Estimates for ideal, clean interfaces

{"compound": "cubic YPt3 (100) on top of tetragonal NiF2 (100)", "method": "surrogate r2SCAN+rVV10", "remark": "this method failed a lab check: work of separation", "ideal work of separation (W_sep) [J m-2]": 1.09}
{"compound": "Pm-3m Cu3Au(100) on P4/nmm ZrSiS(001)", "method": "surrogate r2SCAN+rVV10", "ideal work of separation (W_sep) [J m-2]": 1.54}
{"compound": "film of Ca (111) on β-silicon nitride-structured Si3N4 (10−10)", "method": "surrogate r2SCAN+rVV10", "remark": "this method failed its lab check", "separation work [J m-2]": 1.9}
{"compound": "pyrite-type PdAs2 (110) on top of cubic YB6 (110)", "method": "surrogate r2SCAN+rVV10", "ideal work of separation (W_sep) [J m-2]": 1.99}
{"compound": "bcc W (100) on top of hexagonal MoSe2 (0001)", "method": "surrogate r2SCAN+rVV10", "remark": "this method failed a lab check: work of separation", "ideal work of separation (W_sep) [J m-2]": 1.62}
{"compound": "Fm-3m Th(111) on Fd-3m LaMg2(111)", "method": "surrogate r2SCAN+rVV10", "ideal work of separation (W_sep) [J m-2]": 2}
{"compound": "P63/mmc La(0001) on C2/m Lu2Si2O7(110)", "method": "surrogate r2SCAN+rVV10", "remark": "this method failed a lab check: work of separation", "ideal work of separation (W_sep) [J m-2]": 1.2}
{"compound": "P4/mmm MnPd(110) on P63/mmc Re(0001)", "method": "surrogate r2SCAN+rVV10", "ideal work of separation (W_sep) [J m-2]": 3.93}
{"compound": "CrB-type NiB (111) on top of tetragonal Mo2B (001)", "method": "surrogate r2SCAN+rVV10", "ideal work of separation (W_sep) [J m-2]": 5}
{"compound": "hexagonal AuSn (0001) on top of tetragonal CuAl2 (101)", "method": "surrogate r2SCAN+rVV10", "ideal work of separation (W_sep) [J m-2]": 2.47}
{"compound": "tetragonal ZrS (001) on top of tetragonal CaMoO4 (001)", "method": "surrogate r2SCAN+rVV10", "remark": "this method failed a lab check: work of separation", "ideal work of separation (W_sep) [J m-2]": 1.36}
{"compound": "I4/mcm Mo5Ge3(100) on Cmc21 MoP2(010)", "method": "surrogate r2SCAN+rVV10", "ideal work of separation (W_sep) [J m-2]": 1.97}
{"compound": "trigonal PtSe2 (0001) on top of cubic ZrIr3 (111)", "method": "surrogate r2SCAN+rVV10", "ideal work of separation (W_sep) [J m-2]": 2.04}
{"compound": "film of Al (001) on corundum-structured In2O3 (01−12)", "method": "surrogate r2SCAN+rVV10", "remark": "this method failed a lab check: a work of adhesion's change between two substrates", "separation work [J m-2]": 2.3}
{"compound": "cubic MgAg (100) on top of chalcopyrite CaGeN2 (001)", "method": "surrogate r2SCAN+rVV10", "remark": "this method failed a lab check: work of separation", "ideal work of separation (W_sep) [J m-2]": 1.7}
{"compound": "1T'-MoTe2 (001) on top of rhombohedral RbLuSe2 (10-14)", "method": "surrogate r2SCAN+rVV10", "remark": "this method failed a lab check: work of separation", "ideal work of separation (W_sep) [J m-2]": 0.34}